# Learned estimates of DFT results (not first-principles results)

Crystal & Space group & Case & Theory & Remark & Result \\
\hline
amorphous 50.4Ga$_{2}$O$_{3}$-31.6MgO-18TiO$_{2}$ (mol%) & - & - & ML-r²SCAN & a learned potential made the glass & energy of formation -2.48 eV atom⁻¹ \\
CaTeO3 & Pnma & - & ML-r²SCAN & - & isotopically pure average lattice thermal conductivity at 300 K (r2SCAN, BTE) 2.89 W/m·K \\
rhombohedral CdCl$_{2}$(0001) on a trigonal CaMg$_{2}$As$_{2}$(0001) substrate & - & - & ML-r2SCAN+rVV10 with HSE06 band edges & - & valence band discontinuity ΔE$_{v}$ (positive if higher in CdCl$_{2}$) -4.81 eV \\
CsAuSi2Cl6 & P-3c1 & - & ML-r2SCAN+rVV10 & - & electron effective mass m* 0.80 m_0 \\
amorphous Fe54B40P6 & - & - & ML-r²SCAN & a learned potential made the glass & mass density 6.62 g/cc \\
intermetallic RhAu$_{7}$ & #225 & - & ML-r2SCAN+rVV10 & - & shear elastic modulus 28.3 GPa \\
cubic K$_{2}$SnCl$_{6}$(110) on a cubic BeSe(110) substrate & - & - & ML-r2SCAN+rVV10 with HSE06 band edges & - & valence band discontinuity ΔE$_{v}$ (positive if higher in K$_{2}$SnCl$_{6}$) -2.74 eV \\
a-Si$_{25}$Pb$_{21}$Se$_{36}$S$_{18}$ & - & - & ML-r²SCAN & a learned potential made the glass & total dielectric constant (electronic + ionic) 12.5 \\
CaHgF$_{4}$ (calcium mercury fluoride) & #123 & - & ML-HSE06 & - & predicted band gap 4.33 eV \\
ZnSbAsO$_{6}$ & #163 & - & ML-r²SCAN & - & effective mass of a hole (m*$_{h}$) 3.6 m_0 \\
GaAs/Al0.4375Ga0.5625As on AlAs(001) & - & - & ML-HSE06 with spin–orbit coupling & this method failed a lab check & conduction band discontinuity ΔE$_{c}$ (positive if higher in Al$_{0.4375}$Ga$_{0.5625}$As) 0.36 eV \\
Re & #194 & dilute Rh solute & ML-r²SCAN & - & enthalpy of solution from the pure element -0.47 eV \\